A fitted model's guesses for known or invented materials (not calculations).

formula & functional & remark & n-SBH [eV] \\
\hline
ruthenium(10$\bar{1}$1) on top of Zr$_{3}$GeO$_{8}$(103) & ML-r2SCAN+rVV10 with HSE06 band edges & this method failed a lab check & 2.3 \\
Zr$_{2}$InN(0001) on top of indium phosphide (111)B & ML-r2SCAN+rVV10 with HSE06 band edges & this method failed a lab check & 0.4 \\
rhenium(0001) on top of gallium antimonide (110) & ML-r2SCAN+rVV10 with HSE06 band edges & this method failed a lab check & 0.3 \\
Fm-3m ThGe(100) on Fm-3m NaBr(100) & ML-r2SCAN+rVV10 with HSE06 band edges & this method failed a lab check & 1.7 \\
P6/mmm LaCu2(10-11) on Fm-3m Li3Sb(100) & ML-r2SCAN+rVV10 with HSE06 band edges & this method failed a lab check & 0.5 \\
Cmc21 WP2(111) on Ia-3 Gd2O3(110) & ML-r2SCAN+rVV10 with HSE06 band edges & this method failed a lab check; 4f levels left out & 1.9 \\
lanthanum monosulfide (100) on top of copper(I) bromide (110) & ML-r2SCAN+rVV10 with HSE06 band edges & this method failed a lab check & 0.4 \\
Ti$_{5}$Te$_{4}$(110) on top of zirconium diselenide (0001) & ML-r2SCAN+rVV10 with HSE06 band edges & this method failed a lab check & 0.2 \\